Estimates for ideal, clean interfaces

1. aluminum(110) grown on trinickel diselenide (10-11): surrogate r2SCAN+rVV10 work of separation per unit area 1.65 J/m²
2. thorium(100) grown on tantalum triselenide (10-2): surrogate r2SCAN+rVV10 work of separation per unit area 2.83 J/m²
3. Cmcm Hf3AlN(001) on P-3m1 Sb2Te(0001): surrogate r2SCAN+rVV10 work of separation per unit area 1.87 J/m²
4. V3B2(201) grown on SrHg(100): surrogate r2SCAN+rVV10 work of separation per unit area 1.94 J/m²
5. potassium fluoride (100) grown on Ca3VN3(100): surrogate r2SCAN+rVV10 work of separation per unit area 0.64 J/m²
6. P42/nmc ZrO2(001) on R-3m B(01-12): surrogate r2SCAN+rVV10 work of separation per unit area 3.1 J/m²
7. P6/mmm HfB2(10-11) on P63/mmc Hf(10-10): surrogate r2SCAN+rVV10 work of separation per unit area 3.96 J/m²
8. Y4C5(100) grown on AlInN2(100) [wurtzite (11-20)]: surrogate r2SCAN+rVV10 (remark: this method failed a lab check: work of separation) work of separation per unit area 1.91 J/m²